Crystal; Symmetry; Case; Functional; Result
FGe(201) surface; Pnma, #62; -; ML-RPBE; adsorption energy of N by RPBE 1.11 eV
YAu₈Sc₇S₁₆(101̄4) surface; R3̄m, #166; -; an ML model of the study of adsorption in HSE06 (starting from r²SCAN+rVV10's structures); adsorption energy of O by HSE06 1.30 eV
Ta₃C₂(0001) surface; R3m, #160; -; ML-RPBE; adsorption energy of O by RPBE -2.37 eV
Mg₅Nb₁₂N₂₀(110) surface; C2/m, #12; -; an ML model of the study of adsorption in HSE06 (starting from r²SCAN's structures); adsorption energy of O by HSE06 -0.12 eV
NaSb₅O₈(110) surface; P1̄, #2; -; ML-RPBE; adsorption energy of C by RPBE 4.78 eV
Hf5Ni2C3; R-3m; (0001) surface; ML-RPBE; adsorption energy of N by RPBE -2.40 eV
La3Au4Al4; Immm; (010) surface; ML-RPBE; adsorption energy of CH3 by RPBE 0.34 eV
SrCu2Ga3; C2/m; (001) surface; ML-RPBE; adsorption energy of CH3 by RPBE 0.69 eV
TiSi₃Ni₂W₂(114) surface; Pmmm, #47; -; ML-DFT-r2SCAN; adsorption energy of H2O by r2SCAN -0.93 eV
Mn₁₀Re₅Ni₇Ir₁₄(313̄) surface; Cm, #8; -; ML-BEEF-vdW, on RPBE's structures; adsorption energy of S by BEEF-vdW -2.33 eV
Pt3Te2; R32; (10-11) surface; ML-RPBE; adsorption energy of S by RPBE 0.20 eV
GaAs₃(112̄0) surface; R3m, #160; -; ML-DFT-r2SCAN; adsorption energy of N by r2SCAN 1.03 eV
Zr2Al3C4; P63/mmc; (0001) surface; ML-RPBE; adsorption energy of H by RPBE -0.75 eV
Ti2C; P42/mnm; (110) surface; an ML model of the study of adsorption in HSE06 (starting from r²SCAN's structures); adsorption energy of H2O by HSE06 -1.40 eV
Zn₂SnPoN₄(010) surface; Pmn2₁, #31; -; an ML model of the study of adsorption in HSE06 (starting from r²SCAN's structures); adsorption energy of CO by HSE06 -0.65 eV
CeHoZn₄(112) surface; I4̄m2, #119; -; ML-RPBE; adsorption energy of O by RPBE -2.15 eV
Li₅Fe₃O₈(011) surface; C222, #21; -; an ML model of the study of adsorption in HSE06 (starting from r²SCAN's structures); adsorption energy of OH by HSE06 0.94 eV
Nb₂O₅(213) surface; I4̄, #82; -; ML-RPBE; adsorption energy of H by RPBE 0.05 eV
Fe₃Ga(110) surface; Fm3̄m, #225; -; ML-RPBE; adsorption energy of S by RPBE -2.10 eV
ScMg3Pd2; Fd-3m; (311) surface; an ML model of the study of adsorption in HSE06+D4 (starting from r²SCAN's structures); adsorption energy of OH by HSE06+D4 -2.43 eV
GaIr(101̄1) surface; P6̄m2, #187; -; ML-RPBE; adsorption energy of OH by RPBE 0.00 eV
HfCr3C4; Pm-3m; (100) surface; an ML model of the study of adsorption in HSE06+D4 (starting from r²SCAN's structures); adsorption energy of N by HSE06+D4 -0.23 eV
Pt₂PbBi(0001) surface; P6̄m2, #187; -; ML-RPBE; adsorption energy of N by RPBE 1.72 eV
Zr₃Se₄(101̄0) surface; P6₃/m, #176; -; ML-DFT-r2SCAN; adsorption energy of CO by r2SCAN -2.55 eV
Ta3W; Cmcm; (011) surface; an ML model of the study of adsorption in HSE06 (starting from r²SCAN's structures); adsorption energy of O by HSE06 -2.69 eV
CaYbH2Cl2; P4mm; (100) surface; ML-RPBE; adsorption energy of O by RPBE -0.36 eV
SiSbSe; C2/m; (100) surface; an ML model of the study of adsorption in HSE06 (starting from r²SCAN's structures); adsorption energy of OH by HSE06 0.79 eV
Ti3PdC; I4/mcm; (332) surface; ML-DFT-r2SCAN; adsorption energy of F by r2SCAN -2.90 eV
Zr₈Pd₃In(001) surface; P4/mmm, #123; -; ML-DFT-r2SCAN; adsorption energy of OOH by r2SCAN 2.09 eV
Lu₃GePt₈Au₃(112) surface; I4/mmm, #139; -; ML-BEEF-vdW, on RPBE's structures; adsorption energy of OH by BEEF-vdW -0.74 eV
SnO; Pm-3m; (100) surface; ML-RPBE; adsorption energy of N by RPBE 1.68 eV